Surrogate-model predictions

[surrogate r2SCAN+rVV10] NbRh3(110) grown on CoAl2O4(110) (remark: this method failed a lab check: work of separation): ideal work of separation = 2.42 J/m2
[surrogate r2SCAN+rVV10] hexagonal Co(0001) grown on Ag2F(10-10): ideal work of separation = 1.81 J/m2
[surrogate r2SCAN+rVV10] Fm-3m YSb(100) on P63mc CdS(11-20) (remark: this method failed a lab check: work of separation): ideal work of separation = 0.62 J/m2
[surrogate r2SCAN+rVV10] BiInO3(100) grown on ZnAl2O4(110): ideal work of separation = 2.74 J/m2
[surrogate r2SCAN+rVV10] HgIn(01-12) grown on TiN(100): ideal work of separation = 1.06 J/m2
[surrogate r2SCAN+rVV10] P63/mmc TiSe(10-10) on R-3m KErS2(0001) (remark: this method failed a lab check: work of separation): ideal work of separation = 0.19 J/m2
[surrogate r2SCAN+rVV10] Ti5Al2C3(0001) grown on Sr3SnO(100): ideal work of separation = 2.07 J/m2
[surrogate r2SCAN+rVV10] V2GaC(0001) grown on ZrTe5(010): ideal work of separation = 2.05 J/m2
[surrogate r2SCAN+rVV10] TaB2(0001) grown on Pd3S(001): ideal work of separation = 4.15 J/m2
[surrogate r2SCAN+rVV10] Ho(10-10) grown on Zr2Se(100): ideal work of separation = 2.16 J/m2
[surrogate r2SCAN+rVV10] TiB(101) grown on Pt2Si(112): ideal work of separation = 4.21 J/m2
[surrogate r2SCAN+rVV10] Fm-3m LaS(100) on Pnma ZrPtGe(001): ideal work of separation = 2.1 J/m2
[surrogate r2SCAN+rVV10] Pnma PdSi(101) on Pmmn Cu3Al(001): ideal work of separation = 2.9 J/m2
[surrogate r2SCAN+rVV10] Mo(110) on O-terminated PtCoO2(01−11) (remark: this method has passed no lab check, and failed one on pairs that react): ideal work of separation = 3.81 J/m2
[surrogate r2SCAN+rVV10] P-6m2 TaN(11-20) on P42/mbc SeO2(100) (remark: this method failed a lab check: work of separation): ideal work of separation = 3.67 J/m2
[surrogate r2SCAN+rVV10] P63mc GaN(10-10) on P63/mmc Na3Sb(10-10): ideal work of separation = 0.92 J/m2
[surrogate r2SCAN+rVV10] V5Si3(101) grown on NbPd3(101): ideal work of separation = 4.5 J/m2
[surrogate r2SCAN+rVV10] Co2MnGa(100) grown on Ba3V2O8(01-12) (remark: this method failed a lab check: work of separation): ideal work of separation = 1.07 J/m2
[surrogate r2SCAN+rVV10] P63/mcm Hf5Si3(10-10) on Fm-3m LaH2(110): ideal work of separation = 1.94 J/m2
[surrogate r2SCAN+rVV10] Pm-3m KMgH3(110) on P63/mmc CuScO2(10-10): ideal work of separation = 1.02 J/m2
[surrogate r2SCAN+rVV10] Al3Sc(111) on Li2SiO3(100) (lithium metasilicate structure) (remark: this method failed a lab check: a work of adhesion's change between two substrates): ideal work of separation = 0.67 J/m2
[surrogate r2SCAN+rVV10] P-4m2 InGaP2(100) [zincblende (110)] on I-42d MgGeAs2(001): ideal work of separation = 1.29 J/m2
[surrogate r2SCAN+rVV10] Ag(111) grown on TiSe2(0001): ideal work of separation = 1.03 J/m2
[surrogate r2SCAN+rVV10] Rh2P(110) grown on hexagonal MoS2(0001) (remark: this method failed a lab check: work of separation): ideal work of separation = 1.02 J/m2